Estimated by a model fitted to DFT

Task: estimate the ML-predicted HSE result for the rhenium-carbon pair (Re_Si–Cᵢ) in elemental silicon-I.
Answer: E_b (energy cost of separating the pair) for Re_Si⁰ + Cᵢ⁰ ⇌ (Re_Si–Cᵢ)⁰ 1.87 eV

Task: estimate the estimated HSE result for Cl on Si's site next to Pd on Si's site in 4H-SiC [P63mc].
Answer: E_b (energy cost of separating the pair) for Cl_Si⁰ + Pd_Si⁻ ⇌ (Cl_Si–Pd_Si)⁻ 1.29 eV

Q: What does ML-estimated HSE give for the selenium-yttrium pair (Se_O–Y_Hf) in monoclinic hafnium dioxide [P2₁/c, no. 14]?
A: The E_b (energy cost of separating the pair) for neutral defects is 1.63 eV.

Q: What does ML-HSE give for the fluorine-phosphorus pair (F_O–P_O) in α-beryllium monoxide?
A: The E_b (energy cost of separating the pair) for neutral defects is 5.82 eV.

Task: estimate the estimated HSE result for Mg on Ga's site next to Sc on Ga's site in β-Ga2O3 [C2/m].
Answer: E_b (energy cost of separating the pair) for Mg_Ga⁻ + Sc_Ga⁰ ⇌ (Mg_Ga–Sc_Ga)⁻ 0.04 eV

Task: estimate the estimated HSE result for Al on W's site next to Cl on S's site in 2H-WS2 [P63/mmc].
Answer: E_b (energy cost of separating the pair) for Al_W²⁻ + Cl_S⁺ ⇌ (Al_W–Cl_S)⁻ 1.63 eV

Q: What does ML-estimated HSE give for Ge on Ga's site next to interstitial Cu in zinc-blende GaAs [F-43m]?
A: The E_b (energy cost of separating the pair) for Ge_Ga⁺ + Cuᵢ⁻ ⇌ (Ge_Ga–Cuᵢ)⁰ is 0.55 eV.

Task: estimate the ML-estimated HSE result for C on Al's site next to interstitial Fe in alpha-Al2O3 [R-3c].
Answer: E_b (energy cost of separating the pair) for C_Al⁺ + Feᵢ⁺ ⇌ (C_Al–Feᵢ)²⁺ 1.26 eV

Task: estimate the estimated HSE result for the silicon-fluorine pair (Si_In–Fᵢ) in cubic indium monophosphide [F-43m, no. 216].
Answer: E_b (energy cost of separating the pair) for p-type limit, E_F = E_v 0 eV

Task: estimate the estimated HSE result for Sc on Hf's site next to interstitial O in HfZrO4 [Pc] (an ordered alloy).
Answer: E_b (energy cost of separating the pair) for Sc_Hf⁻ + Oᵢ⁰ ⇌ (Sc_Hf–Oᵢ)⁻ 0.26 eV

Task: estimate the ML-HSE result for Au on Si's site next to B on Ge's site in zinc-blende SiGe [F-43m] (an ordered alloy).
Answer: E_b (energy cost of separating the pair) for Au_Si⁻ + B_Ge⁻ ⇌ (Au_Si–B_Ge)²⁻ -0.31 eV

Task: estimate the ML-HSE result for the beryllium-gallium pair (Be_Y–Ga_O) in cubic yttrium(III) oxide [Ia-3, no. 206].
Answer: E_b (energy cost of separating the pair) for neutral defects 4.26 eV